Formula  Symmetry  Theory  Resistivity ρ at 300 K [μΩ-cm]
Ba2Li2Si6Ir3  I4mm  ML-PBEsol + SOC  59